Estimates, from a fitted model

For each compound: ML-estimated lattice constant a [angstroms]; ML-estimated coefficient of thermal conductivity [W m⁻¹ K⁻¹]
KBaCO3F (P-6m2), 5.486, 1.5
TcLa3O8 (P213), 8.19, 2.3
K2AlGaTe4 (I4/mcm), 8.93, 0.9
ZrF (P42/mmc), 3.805, 6.4
LiCo0.58Cr1.42O4 (Fd-3m), 8.12, 3.7
Cs2HfBr6 (Fm-3m), 10.66, 0.54
LaOs2P2 (I4/mmm), 3.965, 11
Ir2Se (Fm-3m), 4.414, 21